# Neural-network predictions for real and hypothetical materials (not first-principles results)

At the ML-r2SCAN meta-GGA level, Ca3UZr2N6 [No. 166] shows a ratio of absorption cross-section to particle volume for a small sphere suspended in water at wavelengths of 400 to 700 nm of 4.55 μm²/μm³.

At the ML-r2SCAN meta-GGA level, Ca3Mg9Al8Ag4 [No. 139] shows a ratio of absorption cross-section to particle volume for a small sphere suspended in water at wavelengths of 400 to 700 nm of 12.6 μm²/μm³.

At the ML-r2SCAN meta-GGA level, RuIr2Zn9 [No. 194] shows a ratio of absorption cross-section to particle volume for a small sphere suspended in water at wavelengths of 400 to 700 nm of 17.5 μm²/μm³.

At the ML-r2SCAN meta-GGA level, La2MgAl [Fm-3m] shows a ratio of absorption cross-section to particle volume for a small sphere suspended in water at wavelengths of 400 to 700 nm of 15.1 μm²/μm³.